Estimated by a model fitted to DFT

formula; method; remark; result
Rh(111) on CaTiO3(001) (orthorhombic perovskite structure); ML-r2SCAN+rVV10; this method failed a lab check: a work of adhesion's change between two substrates; reversible work per unit area to separate the interface into two free surfaces 1.29 J m-2
cubic YZn(100)/cubic HfW₂(100) junction; ML-r2SCAN+rVV10; -; work per unit area to separate the interface into two free surfaces 3.88 J m-2
rhombohedral MoB₂(101̄4)/tetragonal K₂MgH₄(001) junction; ML-r2SCAN+rVV10; this method failed a lab check: work of separation; work per unit area to separate the interface into two free surfaces 0.87 J m-2
tetragonal Hf₃Si₂(110)/orthorhombic Sr₃GeO(100) junction; ML-r2SCAN+rVV10; this method failed a lab check: work of separation; work per unit area to separate the interface into two free surfaces 1.77 J m-2
sulvanite-type Cu₃TaTe₄(110)/cubic ZnSe(110) junction; ML-r2SCAN+rVV10; -; work per unit area to separate the interface into two free surfaces 0.62 J m-2
marcasite-type NiSb₂(010)/fcc Th(111) junction; ML-r2SCAN+rVV10; -; work per unit area to separate the interface into two free surfaces 2.32 J m-2
orthorhombic Pd₂B(010)/cubic ZnS(110) junction; ML-r2SCAN+rVV10; this method failed a lab check: work of separation; work per unit area to separate the interface into two free surfaces 1.07 J m-2
Pm-3m HoTl(110) on Pnma IrSi(101); ML-r2SCAN+rVV10; -; work per unit area to separate the interface into two free surfaces 2.77 J m-2